Estimates for ideal, clean interfaces

With ML-r2SCAN+rVV10, we obtain for the YB2 (10−11)/Pb (001) interface (remark: this method has passed no lab check, and failed one on pairs that react) a W_sep of 1.43 J m-2.
With ML-r2SCAN+rVV10, we obtain for tetragonal Ti3Ge (101) deposited on bcc Na (111) a W_sep of 1.21 J m-2.
With ML-r2SCAN+rVV10, we obtain for fcc Cu (100) deposited on hexagonal HfB2 (11-20) a W_sep of 3.83 J m-2.
With ML-r2SCAN+rVV10, we obtain for F-43m AlAs(110) on R-3m KErS2(10-14) a W_sep of 0.66 J m-2.
With ML-r2SCAN+rVV10, we obtain for P-3m1 Zr5Te6(11-20) on I-42d ZnSnAs2(110) (remark: this method failed a lab check: work of separation) a W_sep of 1.2 J m-2.
With ML-r2SCAN+rVV10, we obtain for hexagonal Ho (10-11) deposited on hexagonal YGa2 (10-11) a W_sep of 2.39 J m-2.
Calculations on hexagonal CdSe (10-10) deposited on tetragonal PtS (101) with ML-r2SCAN+rVV10 yield a W_sep of 1.16 J m-2.
With ML-r2SCAN+rVV10, we obtain for fcc Au (111) deposited on tetragonal CuInSe2 (101) (remark: this method failed a lab check: work of separation) a W_sep of 0.88 J m-2.
Calculations on P-421c Pd4Se(110) on F-43m AlP(110) with ML-r2SCAN+rVV10 (remark: this method failed a lab check: work of separation) yield a W_sep of 2.58 J m-2.
Calculations on antiperovskite Ti3AlN (110) deposited on monoclinic TaSb2 (001) with ML-r2SCAN+rVV10 yield a W_sep of 3.63 J m-2.
With ML-r2SCAN+rVV10, we obtain for Pd(001) on Ti-ended CaTiO3(010) (orthorhombic perovskite structure) (remark: this method failed a lab check: a work of adhesion's change between two substrates) a W_sep of 1.45 J m-2.
Calculations on fcc Th (111) deposited on orthorhombic Sr2Ge (100) with ML-r2SCAN+rVV10 (remark: this method failed a lab check: work of separation) yield a W_sep of 0.95 J m-2.
With ML-r2SCAN+rVV10, we obtain for Pm-3m ZrRu(110) on P4/mmm NbIr(100) a W_sep of 4.78 J m-2.
With ML-r2SCAN+rVV10, we obtain for cubic YMg (110) deposited on pyrite-type PdSb2 (110) a W_sep of 2.7 J m-2.
With ML-r2SCAN+rVV10, we obtain for rhombohedral PdCoO2 (0001) deposited on fcc Cu (110) a W_sep of 4.15 J m-2.
Calculations on Fm-3m Co2MnSn(111) on Im-3m Ta(110) with ML-r2SCAN+rVV10 yield a W_sep of 4.96 J m-2.
With ML-r2SCAN+rVV10, we obtain for hexagonal Dy (10-10) deposited on cubic LaCd (110) a W_sep of 1.82 J m-2.
With ML-r2SCAN+rVV10, we obtain for rhombohedral RhF3 (10-14) deposited on cubic C (110) a W_sep of 2.81 J m-2.
Calculations on tetragonal Hf2Ge (112) deposited on trigonal Sc2C (01-11) with ML-r2SCAN+rVV10 yield a W_sep of 2.43 J m-2.
Calculations on tetragonal ZrO2 (001) deposited on tetragonal LaOBr (001) with ML-r2SCAN+rVV10 yield a W_sep of 0.29 J m-2.
With ML-r2SCAN+rVV10, we obtain for P-3m1 CaMg2Sb2(10-11) on P-3m1 CaMg2Bi2(10-11) a W_sep of 1.05 J m-2.
Calculations on C15 MgCu2 (111) deposited on A15 Nb3Au (111) with ML-r2SCAN+rVV10 yield a W_sep of 3.59 J m-2.
Calculations on tetragonal W2B (101) deposited on rock-salt HgPo (100) with ML-r2SCAN+rVV10 yield a W_sep of 2.27 J m-2.
With ML-r2SCAN+rVV10, we obtain for tetragonal Nb4O5 (201) deposited on chalcopyrite CuBS2 (101) (remark: this method failed a lab check: work of separation) a W_sep of 1.16 J m-2.